Predictions of a model fitted to DFT for real and hypothetical materials (not calculations).

[ML-r2SCAN shifted to the HSE06 gap] K2Li8U11W2O44 in P-1: direct optical absorption onset E_onset at 1 μm⁻¹ = 3.8 eV